Surrogate-model predictions

Q: What does ML-r2SCAN give for Co_int, q = +1 in ZnSe in F-43m (zinc-blende)?
A: The migration barrier is 0.44 eV.